Rough figures, taken from calculations and perturbed at random

At the approximate HSE06 level, Hf on In's site next to Sn on In's site in bixbyite In2O3 (space group Ia-3) shows a binding energy (positive if they attract) (Fermi level at mid-gap) of -0.78 eV. According to approximate HSE06, Ti on Hf's site next to Y on Hf's site in monoclinic HfO2 (space group P21/c) (remark: the host may rearrange around Ti_Hf–Y_Hf(+1)) has a binding energy (positive if they attract) (Ti_Hf(+1) + Y_Hf(0) → Ti_Hf–Y_Hf(+1)) of 0.47 eV. According to approximate HSE06, Li on Ga's site next to S on O's site in β-Ga2O3 (space group C2/m) (remark: Li_Ga–S_O(+6) may not be converged; S_O(+4) may not be converged; the host may rearrange around S_O(+4)) has a binding energy (positive if they attract) (Fermi level at the host's own trapped hole's level) of 5.95 eV. According to approximate HSE06, Ge at the Al position neighboring Li at the Al position in AlN has a binding energy (positive if they attract) (Ge_Al(+1) + Li_Al(-2) → Ge_Al–Li_Al(-1)) of 1.43 eV. According to approximate HSE06, C on Si's site next to a vacancy of Si in diamond cubic Si (space group Fd-3m) (remark: the host may rearrange around v_Si(-2)) has a binding energy (positive if they attract) (Fermi level at the conduction band's bottom) of 0.02 eV. At the approximate HSE06 level, O at the C position neighboring interstitial O in 4H-SiC (space group P6$_3$mc) shows a binding energy (positive if they attract) (between neutral defects) of 4.71 eV. According to approximate HSE06, a Zn-on-Ga antisite defect neighboring a vacancy on the In sublattice in monoclinic InGaZnO$_4$ (space group P2/m) (chemically ordered alloy) (remark: Zn_Ga–v_In(-4) can rearrange into a lower defect; Zn_Ga–v_In(-4) may not be converged; Zn_Ga–v_In can rearrange into a lower defect) has a binding energy (positive if they attract) (Zn_Ga(-1) + v_In(-3) → Zn_Ga–v_In(-4)) of -0.87 eV. According to approximate HSE06, N at the O position neighboring Si at the Sc position in C-type Sc$_2$O$_3$ has a binding energy (positive if they attract) (N_O(0) + Si_Sc(+1) → N_O–Si_Sc(+1)) of 0.19 eV. At the approximate HSE06 level, F at the N position neighboring Sc at the Ga position in GaN shows a binding energy (positive if they attract) (between neutral defects) of 0.83 eV. According to approximate HSE06, Cl at the Te position neighboring interstitial H in ZnTe has a binding energy (positive if they attract) (between neutral defects) of 3.37 eV. At the approximate HSE06 level, O on N's site next to interstitial O in β-Si3N4 (space group P63/m) (remark: the host may rearrange around O_i(-2)) shows a binding energy (positive if they attract) (O_N(+1) + O_i(-2) → O_N–O_i(-1)) of 3.03 eV. According to approximate HSE06, Ga on Zn's site next to Sn on Zn's site in wurtzite ZnO (space group P63mc) has a binding energy (positive if they attract) (Ga_Zn(+1) + Sn_Zn(+1) + e⁻ → Ga_Zn–Sn_Zn(+1)) of 0.42 eV. According to approximate HSE06, As on a lattice site neighboring Sn on a lattice site in Ge has a binding energy (positive if they attract) (As_Ge(+1) + Sn_Ge(0) → As_Ge–Sn_Ge(+1)) of -0.12 eV. According to approximate HSE06, Se at the S position neighboring a vacancy on the Mo sublattice in molybdenite (MoS$_2$) (space group P6$_3$/mmc) has a binding energy (positive if they attract) (Se_S(0) + v_Mo(0) → Se_S–v_Mo(0)) of 0.6 eV. At the approximate HSE06 level, Ge at the Y position neighboring Ge at the Y position in bixbyite Y$_2$O$_3$ shows a binding energy (positive if they attract) (between neutral defects) of 2.88 eV. At the approximate HSE06 level, Ca at the Al position neighboring Zr at the Al position in sapphire (Al$_2$O$_3$) shows a binding energy (positive if they attract) (Ca_Al(0) + Zr_Al(+1) → Ca_Al–Zr_Al(+1)) of 0.74 eV. At the approximate HSE06 level, N at the O position neighboring S at the O position in quartz (SiO$_2$) (space group P3$_2$21) shows a binding energy (positive if they attract) (N_O(0) + S_O(0) → N_O–S_O(0)) of 0.14 eV. At the approximate HSE06 level, C on B's site next to Si on B's site in h-BN (space group P63/mmc) shows a binding energy (positive if they attract) (C_B(+1) + Si_B(0) → C_B–Si_B(+1)) of -0.23 eV. At the approximate HSE06 level, Ga at the Ti position neighboring Nb at the Ti position in rutile TiO$_2$ (space group P4$_2$/mnm) (remark: sensitive to the host's soft mode) shows a binding energy (positive if they attract) (Fermi level at the host's own trapped hole's level) of 0.25 eV. According to approximate HSE06, Ti on Hf's site next to interstitial H in HfZrO4 (space group Pc) (an ordered alloy) has a binding energy (positive if they attract) (Ti_Hf(+1) + H_i(+1) → Ti_Hf–H_i(+2)) of 0.15 eV. According to approximate HSE06, Ta at the Sn position neighboring Zn at the Sn position in rutile SnO$_2$ has a binding energy (positive if they attract) (Ta_Sn(+1) + Zn_Sn(-1) → Ta_Sn–Zn_Sn(0)) of 1.41 eV. At the approximate HSE06 level, F on O's site next to a vacancy of Ge in rutile GeO2 (space group P42/mnm) (remark: the host may rearrange around F_O–v_Ge(0); F_O–v_Ge can rearrange into a lower defect; v_Ge(0) can rearrange into a lower defect; the host may rearrange around v_Ge(0); v_Ge can rearrange into a lower defect) shows a binding energy (positive if they attract) (between neutral defects) of 4 eV. According to approximate HSE06, Y at the Zr position neighboring a vacancy on the O sublattice in monoclinic ZrO$_2$ has a binding energy (positive if they attract) (Y_Zr(-1) + v_O(0) → Y_Zr–v_O(-1)) of -0.23 eV. According to approximate HSE06, a vacancy on the S sublattice neighboring a vacancy on the S sublattice in tungstenite (WS$_2$) (space group P6$_3$/mmc) (remark: v_S–v_S(-2) has its parts in two layers) has a binding energy (positive if they attract) (v_S(-1) + v_S(-1) → v_S–v_S(-2)) of 0.06 eV.